All results below come from a machine-learned surrogate that estimates what the named method would give; none is a calculation or measurement. Some random noise has been added.

The ML-predicted r2SCAN meta-GGA data give the work of adhesion (energy per area to part the interface into relaxed surfaces, leaving the impurity where the energy is lower) for the Au(001)-on-NaF(001) interface carrying 1 ML of O (remark: not checked against measurements) as 0.1 J m-2.
Next is Ca(111) bonded to N-terminated Ta2N(11-21) with a sheet density of 2.9e14 H atoms per cm² in between (remark: this method has passed no lab check, and failed one on pairs that react), where ML-predicted r2SCAN+rVV10 puts the separation energy per unit area (after relaxation, impurity kept on the side that minimizes the energy) at 2.0 J m-2.
What does ML-predicted r2SCAN meta-GGA give for the work of adhesion (energy per area to part the interface into relaxed surfaces, leaving the impurity where the energy is lower) of the Pt(001)/IrO2(110) interface after the addition of 8.0 Cl atoms per square nanometre (remark: not checked against measurements)? about 0.4 J m-2.
The work of separation after relaxation that ML-predicted r2SCAN meta-GGA assigns to Ru(0001) in contact with C-terminated W2C(110) across an interface containing 3.3 B atoms per square nanometre (remark: not checked against measurements) is about 3.38 J m-2.
With ML-predicted r2SCAN meta-GGA, the relaxed interfacial work of separation for a layer of Rh(001) on a substrate of La2O3(0001) with 0.40 ML of H sandwiched between them (remark: not checked against measurements) is 0.8 J m-2.
The ML-predicted r2SCAN+rVV10 functional places the relaxed separation work for the RuAl(110)/W-terminated WC(0001) stack with N at an areal density of 11.6 nm^-2 between the layers (remark: this method has passed no lab check, and failed one on pairs that react) at 2.83 J m-2.
ML-predicted r2SCAN+rVV10 | the CuZn(110)/TaSi2(11-21) boundary decorated with a sheet density of 1.1e15 O atoms per cm² (remark: this method has passed no lab check, and failed one on pairs that react) | interfacial work of separation (both surfaces relaxed, impurity retained by the one that binds it more strongly) | 0.7 J m-2
For TiN(001) bonded to C-terminated W2C(110) with a sheet density of 7.5e14 F atoms per cm² in between (remark: not checked against measurements), we find the ML-predicted r2SCAN meta-GGA relaxed work of separation (cost per unit area of detaching the film, with the impurity on the more favourable face) to be about 0.79 J m-2.
Turning to a layer of Tl(0001) on a substrate of PtCoO2(11-20) with 1.25 ML of F sandwiched between them (remark: this method has passed no lab check, and failed one on pairs that react), the ML-predicted r2SCAN+rVV10 work of separation after relaxation amounts to 1.3 J m-2.
System: the Au(111)/OsO2(110) boundary decorated with 12.8 atoms of S per square nanometre (remark: this method has passed no lab check, and failed one on pairs that react); functional: ML-predicted r2SCAN+rVV10; relaxed work of adhesion: about 1.07 J m-2.
The ML-predicted r2SCAN meta-GGA relaxed interfacial work of separation for Cu(111) deposited over Cl at 8.0 atoms per nm² on HfSiO4(101) (remark: not checked against measurements) is about 0.25 J m-2.
The entry for Au(111) on YVO4(100) with S at a coverage of 0.83 ML between them (remark: not checked against measurements) records the ML-predicted r2SCAN meta-GGA interfacial work of separation as 0.0 J m-2.
For the relaxed separation energy per unit area of a layer of Pt3Sn(111) on a substrate of Y2Si2O7(110) with H impurities at 7.6e14 cm⁻² sandwiched between them (remark: not checked against measurements), ML-predicted r2SCAN meta-GGA yields 0.5 J m-2.
